Rough figures, taken from calculations and perturbed at random.

Approximate r²SCAN | diffusion of interstitial Cu in zircon-type HfSiO4 (I41/amd, no. 141, charge state +1) | upper bound to the energy barrier for migration in three dimensions | about 1.9 eV
Note that the approximate r2SCAN+rVV10 W_sep for a BaHCl (001)/MnF2 (100) junction is 0.44 J/m^2.
The hole barrier height obtained with approximate r2SCAN+rVV10 with HSE06 band edges for FeSi (100) contacted by hexagonal NbN (10-10) (remark: this method failed a lab check: a barrier's change between two metals on one substrate) is about -0.02 eV.
Evaluating the conduction band offset ΔEc (positive if lower in the bottom layer) for a SnSb2Te4/PtSTe heterobilayer with approximate r2SCAN+rVV10 with HSE06 band edges gives -0.42 eV.
With the approximate HSE functional, the metastable charge-state transition level (+2/+1) under the CBM for Si on the Ga site complexed with S on the O site in β-Ga2O3 works out to about 3.19 eV.
The approximate PBE0 number for the binding energy (O_i (q = 0) + O_i (q = +1) -> (O_i–O_i) (q = +1), positive if bound) of an O self-interstitial complexed with an O self-interstitial in cubic Y2O3 (Ia-3, no. 206) is 0.1 eV.
According to approximate r2SCAN (VASP, relaxed, force limit: 0.01), the change in electron Schottky barrier height for the As-for-Si substitution at plane 3, site 1 (4-fold coordinated by Si) in a-Ti0.33Si0.67-on-Si contact sample 1 equals about -0.46 eV.
Within the approximate r²SCAN approximation, the site energy when replacing silicon in the interior of Si0.5Ge0.5, with the main interface site taken as zero for In substituting for Ge or Si at the Si0.5Ge0.5/Si(111) heterointerface (1.95×10¹⁴ per cm²) (remark: the alloy is an ordered stand-in) takes the value -0.05 eV.
[approximate HSE06+SOC] The change in electron Schottky barrier height for the B-for-Si substitution at plane 2, site 1 (4-fold coordinated by Si) in a-Zr0.50Si0.50-on-Si contact sample 3 is 0.39 eV.
